1. BaTiO3/Y0.5Bi0.5Sc0.25Lu0.75O3 on PrScO3(001): an ML model of a dielectric-dependent hybrid+SOC (remark: this method failed a lab check) conduction band offset ΔEc (positive if lower in BaTiO3) 1.9 eV